| Compound | Symmetry | Case | Theory | Remark | Result |
|---|---|---|---|---|---|
| ZnGa2Te2S2 | P1 | - | ML-r²SCAN+rVV10 | - | m$_h$* 0.56 mₑ |
| HfTi$_6$In$_5$ | Immm | - | ML-r2SCAN | - | enthalpy of formation -0.23 eV atom⁻¹ |
| Zr$_4$Os$_2$C | Fd$\bar{3}$m | - | ML-r²SCAN, quasi-harmonic to first order | - | α$_V$/3 at room temperature (r2SCAN) 6.4 10⁻⁶/K |
| AlN (0001) with a NbNi$_3$ overlayer | - | - | ML-r2SCAN | - | interfacial energy per unit area (γ$_{int}$) 2.43 J/m2 |
| Ba$_2$CaSb$_2$ | Cmcm | - | ML-HSE06 with spin-orbit coupling where it matters, over all directions | - | CBM effective mass 0.45 mₑ |
| LaCuIn | P6$_3$/mmc | neutral vacancy on the Cu sublattice (V$_{Cu}$), Cu-rich chemical potentials | ML-r²SCAN+rVV10 | - | formation enthalpy 0.47 eV |
| Al$_2$Sb$_4$Mo$_3$ | Pmn2$_1$ | - | ML-r2SCAN | - | resistivity ρ at 300 K 94 micro-ohm cm |
| hexagonal CaAgP (10$\bar{1}$0)/monoclinic GdNbO$_4$ (110) heterointerface | - | - | ML-r²SCAN+rVV10 with HSE06 band edges | 4f levels left out | valence band discontinuity ΔE$_v$ (positive if higher in the film) 4.33 eV |
| Ta$_5$MoMn$_4$ | P4/mmm | - | ML-r2SCAN | - | plasma frequency 4.50 eV |
| SrPt2InGe | P21/m | (100) surface | ML-r2SCAN | - | work function Φ 3.74 eV |
| CuPd (110)/LaAlO$_3$ (10$\bar{1}$4) stack | - | - | ML-r²SCAN+rVV10 with HSE06 band edges | - | n-type SBH 1.97 eV |
| YScO3/BaSn0.25Ti0.75O3 on SrTiO3(001) | - | - | an ML model of a dielectric-dependent hybrid+SOC | this method failed a lab check | conduction band discontinuity ΔE$_c$ (positive if higher in the second layer) -3.29 eV |
| Ge (111) with a PtIn$_2$ overlayer | - | - | ML-r²SCAN with HSE06 band edges | this method failed a lab check | n-type SBH 0.71 eV |
| ScCN2 | R-3m | - | ML-r2SCAN | - | resistivity ρ at 300 K 32.8 micro-ohm cm |
| amorphous Ga40Si8Te26Se26 | - | - | an ML model of a learned potential | - | density ρ 4.62 g/cc |
| non-crystalline Si$_{0.54}$W$_{0.26}$Zr$_{0.2}$O$_{1.816}$N$_{0.296}$ | - | - | ML-r²SCAN+rVV10 | a learned potential made the glass | formation energy -2.58 eV atom⁻¹ |